compound & space group & case & method & remark & result \\
\hline
YGa$_2$Bi & P4/mmm, no. 123 & (1 1 2) slab & ML-DFT-r2SCAN & - & surface formation energy 0.53 J/m2 \\
FeNi$_3$Ge$_4$F$_{16}$ & R32, no. 155 & - & ML-DFT-HSE06 & - & predicted energy band gap 3.85 eV \\
Zn$_2$SiO$_5$ & Imm2, no. 44 & (1 0 0) slab, from the bulk band edges & ML-DFT-r2SCAN & - & IP 6.96 eV \\
Sr$_2$Ni(WS$_3$)$_3$ & P$\bar{1}$, no. 2 & (0 1 0) slab, from the bulk band edges & ML-DFT-HSE06 & - & IP 4.42 eV \\
amorphous gallium germanium tungsten oxide (Ge/(Ga+Ge+W) = 0.24, W/(Ga+Ge+W) = 0.16) & - & - & ML-r²SCAN+rVV10 & a learned potential made the glass & density ρ 5.03 g/cm³ \\
Bi$_2$TeO$_6$ & Aem2, no. 39 & - & ML-DFT-r2SCAN & - & average electron effective mass 0.63 mₑ \\
Rh2ZnGa2 & P4/mbm & - & ML-DFT-r2SCAN & - & predicted energy band gap 0.00 eV \\
Ag$_2$GeSe$_2$S & Cmc2$_1$, no. 36 & - & ML-r²SCAN+rVV10 & - & ΔH$_f$ -0.21 eV/atom \\
amorphous Ge34Se47Te19 & - & - & ML-r²SCAN+rVV10 & a learned potential made the glass & density ρ 4.59 g/cm³ \\
Zn$_2$ScBAs$_2$Te$_2$ & Pm, no. 6 & - & ML-r²SCAN+rVV10 & - & ΔH$_f$ -0.49 eV/atom \\
amorphous Bi54Ta46 oxide & - & - & ML-DFT-r2SCAN & a learned potential made the glass & static dielectric constant 26.0 \\
La$_2$ZrAl$_2$Si$_2$Pt$_3$ & Pmma, no. 51 & - & ML-DFT-r2SCAN & - & plasma frequency ω$_p$ 2.76 eV \\
Li4UInSeCl6F8 & P63/mmc & - & ML-r²SCAN+rVV10 & - & ΔH$_f$ -2.53 eV/atom \\
Ba$_2$GaNbO$_6$ & P$\bar{3}$m1, no. 164 & - & ML-DFT-HSE06 & - & predicted energy band gap 4.50 eV \\
Li$_6$V$_2$SiSnO$_{12}$ & P$\bar{1}$, no. 2 & - & ML-DFT-r2SCAN & - & m$_h$* 8.6 mₑ \\
nickel gallium sulfide (NiGa$_2$S$_4$) & I$\bar{4}$2m, no. 121 & T/K = 300 & ML-DFT-r2SCAN & - & lattice thermal conductivity κ$_l$ in the absence of isotopic disorder 20.0 W/m-K \\
lead sulfide (100)/uranium trioxide (100) heterojunction & - & - & ML-r²SCAN+rVV10 with HSE06 band edges & - & VBO (PbS relative to UO$_3$) 1.98 eV \\
amorphous tin zinc gallium indium oxide (Zn/(Sn+Zn+Ga+In) = 0.34, Ga/(Sn+Zn+Ga+In) = 0.19, In/(Sn+Zn+Ga+In) = 0.05) & - & - & ML-DFT-r2SCAN & a learned potential made the glass & static dielectric constant 14.1 \\
amorphous Y62Fe21Hf17 oxide & - & - & ML-r²SCAN+rVV10 & a learned potential made the glass & density ρ 5.99 g/cm³ \\
Ti$_2$Pd deposited on zinc oxide (10$\bar{1}$0) & - & - & ML-DFT-r2SCAN & - & interfacial energy γ -2.26 J/m2 \\
Ca$_{20}$PdSe$_{21}$ & C2/m, no. 12 & (1 0 1) slab & ML-DFT-r2SCAN & - & surface formation energy 0.48 J/m2 \\
C$_4$H$_{14}$Br$_4$N$_2$Pd & P2$_1$/c, no. 14 & - & ML-r²SCAN+rVV10 & - & ΔH$_f$ -0.35 eV/atom \\
Sc$_2$RePb & P4/mmm, no. 123 & (0 0 1) slab & ML-r²SCAN+rVV10 & - & work function Φ 4.19 eV \\
molybdenum sulfide selenide (MoSeS) & R3m, no. 160 & substitutional Re impurity at the Mo site, Δμ at the growth limit of lowest defect ΔH$_f$ & ML-r²SCAN+rVV10 with HSE06 band edges & further charges may be stable & formation energy ΔE$_f$ with the Fermi level at the center of the bandgap 0.71 eV \\
Cs8Cu16PtSi7S32 & P1 & (010) surface & ML-r²SCAN+rVV10 & - & surface formation energy 0.26 J/m2 \\
ScTiRh$_2$ & Fm$\bar{3}$m, no. 225 & - & ML-DFT-r2SCAN & - & predicted energy band gap 0.00 eV \\
barium fluoride (111)/Sb$_2$Te$_2$Se (0001) heterojunction & - & - & ML-r²SCAN+rVV10 with HSE06 band edges & - & VBO (BaF$_2$ relative to Sb$_2$Te$_2$Se) -4.35 eV \\
potassium amide (KNH$_2$) & P2$_1$/m, no. 11 & (0 0 1) slab & ML-DFT-r2SCAN & - & IP 3.84 eV \\
Ti19GeS36 & P-3m1 & (20-21) surface & ML-RPBE & - & DFT-RPBE adsorption energy E$_{ads}$ of S -0.25 eV \\
a-Ti$_3$N$_4$ on top of indium arsenide & - & - & ML-r²SCAN with hybrid band edges & a learned potential made the glass; this method failed a lab check & electron tunneling barrier 1.40 eV \\
RbBiBr$_3$Cl$_3$ & Cm, no. 8 & - & ML-r²SCAN+U+rVV10 & - & average electron effective mass 0.96 mₑ \\
a-HfO$_2$/crystalline hafnium nitride interface & - & - & ML-DFT-r2SCAN & a learned potential made the glass & work per unit area to separate the interface without relaxation 2.78 J/m2 \\